Values estimated by a neural network for possibly hypothetical materials (not calculations):

When YHfN2F (Cmc21) is calculated with ML-r2SCAN meta-GGA, the hole eff. mass is 0.99 m₀.